Surrogate-model predictions

## hafnon, HfSiO4, Fe_i defect with B occupying one Si site as its nearest neighbour
ML-HSE06 results
binding energy associated with B_Si(-1) + Fe_i(+1) → B_Si–Fe_i(0): 1.14 eV

## monoclinic ZrO2, complex of substitutional B on the Zr sublattice and substitutional Sn on the Zr sublattice
estimated HSE06 results
pair binding energy (B_Zr(0) + Sn_Zr(0) → B_Zr–Sn_Zr(0)): 0.28 eV

## wurtzite ZnO, nearest-neighbour configuration of Sc at a site normally held by Zn and N substituting for O
ML-HSE06 results
binding energy (positive if they attract) (between neutral defects): 1.89 eV

## C-type Sc2O3, F on O's site next to Te on O's site
ML-HSE06 results
pair binding energy at total charge +3: -0.06 eV

## silicon, Hf replacing a Si atom next to Te on the Si site
estimated HSE06 results
binding energy (attraction positive) for Hf_Si(0) + Te_Si(+1) → Hf_Si–Te_Si(+1): 0.48 eV

## rutile SnO2, Hf_Sn-H_i pair
ML-HSE06 results
binding energy for Hf_Sn(0) + H_i(+1) → Hf_Sn–H_i(+1): 0.15 eV

## rhombohedral LaAlO3, B on Al's site next to Mg on La's site
ML-estimated HSE06 results
binding energy of the -1 complex: 0.15 eV

## hexagonal La2O3, nearest-neighbour pair of substitutional Fe on the La site and substitutional F on the O site
surrogate HSE06 results
binding energy, neutral complex from neutral partners: 2.62 eV

## CaF2 in Fm-3m, O in place of one F atom next to interstitial Cl
ML-estimated HSE06 results
association energy for O_F(-1) + Cl_i(-1) → O_F–Cl_i(-2): 0.01 eV

## β-Ga2O3, nearest-neighbour configuration of substitutional Mg on the Ga site and substitutional Sc on the Ga site
surrogate HSE06 results
binding energy (positive if they attract) (Mg_Ga(-1) + Sc_Ga(0) → Mg_Ga–Sc_Ga(-1)): 0.04 eV

## zinc-blende InP, extra, interstitial Co atom next to interstitial H
ML-estimated HSE06 results
pair binding energy for a Fermi level at the conduction band's bottom: 0.98 eV

## monoclinic HfO2, nearest-neighbor pair of a N interstitial and an extra, interstitial Fe atom
ML-predicted HSE06 results
binding energy (positive if they attract) (Fe_i(+1) + N_i(-3) → Fe_i–N_i(-2)): 1.4 eV

## diamond (C), first-neighbour pair formed by one Fe atom in an interstitial position and Cl at an interstitial site
ML-HSE06 results
binding energy with the Fermi level at the valence band's top: -0.32 eV

## wurtzite GaN, La on Ga's site next to Ti on Ga's site
surrogate HSE06 results
charge-conserving binding energy for La_Ga(0) + Ti_Ga(+1) → La_Ga–Ti_Ga(+1): 0.26 eV

## zinc-blende GaAs, Ba on Ga's site next to Si on As's site
estimated HSE06 results
binding energy for E_F pinned at the conduction band's bottom: -0.46 eV

## rutile TiO2 in P42/mnm, first-neighbour pair formed by the Ga_Ti substitutional defect and the Ag_Ti substitutional defect
ML-predicted HSE06 results
binding energy (positive if they attract) (Fermi level at mid-gap): -0.14 eV